Formula; Method; Remark; Material density [g cm⁻³]
non-crystalline cobalt-hafnium-tantalum-yttrium (71 at.% Co, 16 at.% Hf, 8 at.% Ta and 5 at.% Y); ML-r²SCAN; a learned potential made the glass; 10.8
amorphous Sn35In26Nb20W19 oxide; ML-r2SCAN+rVV10; a learned potential made the glass; 6.2
amorphous Ti56La44 oxide; ML-r2SCAN+rVV10; a learned potential made the glass; 5.1
amorphous Ga26Ge23Se51; ML-r2SCAN+rVV10; a learned potential made the glass; 4.8
germanium-silicon-phosphorus-selenium glass (22 at.% Ge, 14 at.% Si, 4 at.% P and 60 at.% Se); ML-r2SCAN+rVV10; a learned potential made the glass; 3.9
Nb15.3Ge9.9P4.8O70 glass; ML-r2SCAN+rVV10; a learned potential made the glass; 3.7
tungsten-boron glass (51 at.% W and 49 at.% B); ML-r²SCAN; a learned potential made the glass; 13.7
amorphous Al55Zr45 oxynitride with 75% N; ML-r2SCAN+rVV10; a learned potential made the glass; 4.4
amorphous Hf51Al26Si23 oxide; ML-r2SCAN+rVV10; a learned potential made the glass; 6.4
non-crystalline iron-nickel-boron (68 at.% Fe, 20 at.% Ni and 12 at.% B); ML-r²SCAN; a learned potential made the glass; 7.7
amorphous Fe89Al11 oxide; ML-r2SCAN+rVV10; a learned potential made the glass; 5.0
Hf24.2Ti6.6Ba3.8O65.4 glass; ML-r2SCAN+rVV10; a learned potential made the glass; 7.9
La19.9Si12.4Al5.3O62.5 glass; ML-r2SCAN+rVV10; a learned potential made the glass; 4.9
Sn18.6Lu11.4Zn8O62.1 glass; ML-r2SCAN+rVV10; a learned potential made the glass; 7.3
amorphous In44Al37Zr19 oxide; ML-r2SCAN+rVV10; a learned potential made the glass; 5.4
Ta26.3Zr2.6O71.1 glass; ML-r2SCAN+rVV10; a learned potential made the glass; 7.4